Within ML-DFT (r2SCAN), SnZnLi2Te4 [I-42m] is found to have a high-frequency dielectric constant of 7.30.

Ca5V3O12Br [P-1] was studied in ML-hybrid DFT (HSE06), where its high-frequency dielectric constant equals 3.31.

Ti8PbMg3F40 [Cm] was studied in ML-PBE0, where its high-frequency dielectric constant equals 2.19.

Bi6IO12 [R-3] was studied in ML-DFT (r2SCAN), where its electronic dielectric permittivity ε_el (r2SCAN meta-GGA) equals 6.03.

Within ML-DFT (r2SCAN), Ag2Tl15Sc9Sb2O42 [Cmm2] is found to have an electronic dielectric permittivity ε_el (r2SCAN meta-GGA) of 5.75.

YNaGe2O6 [C2/c] was studied in ML-hybrid DFT (HSE06), where its high-frequency dielectric constant equals 2.94.

WAg2Se4 [I-42m] was studied in ML-r²SCAN and r²SCAN+rVV10, where its high-frequency dielectric constant equals 6.93.

HgMg2Te3 [Cmc2_1] was studied in ML-DFT (r2SCAN), where its electronic dielectric permittivity ε_el (r2SCAN meta-GGA) equals 6.39.

Ca3Ge9B36C [R3m] was studied in ML-DFT (r2SCAN), where its high-frequency dielectric constant equals 8.8.

Al6Bi5O15F3 [P6_3/m] was studied in ML-hybrid DFT (HSE06), where its high-frequency dielectric constant equals 3.86.

In2ZnTe3Se [P1] was studied in ML-r²SCAN and r²SCAN+rVV10, where its high-frequency dielectric constant equals 8.4.

RuGdBa2O6 [P2_1/c] was studied in ML-hybrid DFT (HSE06), where its high-frequency dielectric constant equals 5.02.

Within ML-r²SCAN and r²SCAN+rVV10, AlGeTe [R-3m] is found to have a high-frequency dielectric constant of 8.9.

Within ML-hybrid DFT (HSE06), Ag2NaC5O4 [P-1] is found to have a high-frequency dielectric constant of 3.47.

TiYNaO4 [P4/nmm] was studied in ML-hybrid DFT (HSE06), where its high-frequency dielectric constant equals 3.75.

Within ML-r²SCAN+U and HSE06, MnRbCs2F6 [I4/mmm] is found to have a high-frequency dielectric constant of 2.21.

Cu5Ta3O10 [C2/m] was studied in ML-hybrid DFT (HSE06), where its high-frequency dielectric constant equals 4.57.

Ge4Te3Se [R3m] was studied in ML-HSEsol, where its high-frequency dielectric constant equals 31.7.

Within ML-hybrid DFT (HSE06), Ba4Te3S [Cmmm] is found to have a high-frequency dielectric constant of 5.06.

Zr3Co4Sb2Bi2 [I-42m] was studied in ML-DFT (r2SCAN), where its high-frequency dielectric constant equals 19.8.

W12BeZn11O48 [C2] was studied in ML-hybrid DFT (HSE06), where its high-frequency dielectric constant equals 4.40.

Within ML-DFT (r2SCAN), Ag2C6N5H4Br [Cc] is found to have an electronic dielectric permittivity ε_el (r2SCAN meta-GGA) of 3.54.

Within ML-DFT (r2SCAN), U2O2IBr [P4mm] is found to have an electronic dielectric permittivity ε_el (r2SCAN meta-GGA) of 5.96.

C12H23NO4 [Cc] was studied in ML-hybrid DFT (HSE06), where its high-frequency dielectric constant equals 2.30.

Within ML-hybrid DFT (HSE06), NbPt3RbO9 [P-6c2] is found to have a high-frequency dielectric constant of 4.81.

NiK4As2 [R-3m] was studied in ML-hybrid DFT (HSE06), where its high-frequency dielectric constant equals 5.03.

Cr2NbLa4SbO14 [Imma] was studied in ML-hybrid DFT (HSE06), where its high-frequency dielectric constant equals 4.54.

Within ML-r²SCAN+U and HSE06, Mn3SrO6 [R3] is found to have a high-frequency dielectric constant of 5.55.

Within ML-hybrid DFT (HSE06), YScS4 [Ibam] is found to have a high-frequency dielectric constant of 6.95.

Ba5Sb4O15 [P-3m1] was studied in ML-DFT (r2SCAN), where its electronic dielectric permittivity ε_el (r2SCAN meta-GGA) equals 4.06.

Ca2Ti3Fe3N2O11 [P-1] was studied in ML-r²SCAN and HSE06, where its high-frequency dielectric constant equals 4.83.

Within ML-DFT (r2SCAN), Sc2Zn2SnGe7N14 [P21/c] is found to have an electronic dielectric permittivity ε_el (r2SCAN meta-GGA) of 5.65.